# Learned estimates of DFT results for possibly hypothetical materials

Y3Zr3Ti2Zn4Si6 (Cm, no. 8), (101) face
functional: ML-r²SCAN+rVV10
work function: 3.97 eV

Y3AuGa3 (C2/m, no. 12)
functional: ML-DFT (r2SCAN)
plasma frequency: 2.37 eV

Mg3Ru/a-HfO2 interface, with 7 O/nm² at the interface
functional: ML-DFT (r2SCAN)
remark: a learned potential made the glass
unrelaxed work of separation: 3.30 J/m²

MgCu3Si2 (P63/mmc, no. 194)
functional: ML-r²SCAN, quasi-harmonic to first order
mean linear thermal expansion at 300 K by r2SCAN: 17.9 10⁻⁶/K

B6O (01-12) [R-3m]/CuInSe2 (101) [I-42d] heterostructure
functional: ML-r²SCAN+rVV10 with HSE06 band edges
valence offset (film less substrate): -0.62 eV

GaPO4 (0001) [P3121] on Li2O (111) [Fm-3m], lattice match 2
functional: ML-r²SCAN+rVV10
remark: this method failed a lab check
work of separation: 2.03 J/m²

SrGe2O5 (C2/c, no. 15)
functional: ML-DFT (r2SCAN)
electronic permittivity: 3.55

Nb8O (Fmmm), (102) surface
functional: ML-DFT (r2SCAN)
surface energy: 2.38 J/m2

Bi impurity in Ag at T = 600 K
functional: ML-DFT (r2SCAN)
free energy of segregation to grain boundaries: -0.33 eV

Al2In3Ag6BSe12 (I-4, no. 82)
functional: ML-r²SCAN and r²SCAN+rVV10
electronic permittivity: 7.44

Y11Si5 (Pm-3m)
functional: ML-DFT (PBEsol)
phonon-limited resistivity at 300 K: 123 μΩ cm

SiGeWO7 (P4bm, no. 100)
functional: ML-r²SCAN+rVV10
estimated band gap: 2.09 eV

La3BiTe6 (Cmc21)
functional: ML-r²SCAN+rVV10
hole mass: 0.98 m_e

Nd2Ir (Pnma, no. 62), (001) face
functional: ML-DFT (r2SCAN)
adsorption energy of NH3 by r2SCAN: -0.76 eV

Ba4Ta2TeO12 (C2/c, no. 15)
functional: ML-DFT (r2SCAN)
static dielectric constant: 24.6

Sr2Zn(BO3)2 (C2/m, no. 12), (20-1) face
functional: ML-DFT (r2SCAN)
surface energy: 0.78 J/m2